AgBTeS (R3) was studied in ML-r2SCAN+rVV10, where its phonon cutoff frequency equals 827 cm-1.